Surrogate-model predictions

We ran estimated HSE06 on the Zn_C-V_Si associate in 4H-silicon carbide [P63mc] and found that its complex binding energy (energy cost of separating the pair) for (Zn_C–V_Si)^× from Zn_C^× + V_Si^× is 4.33 eV.